According to ML-r2SCAN+rVV10, the Sn (101)/single-layer PtS2 contact has an ideal work of separation (unrelaxed) of 0.48 J/m^2.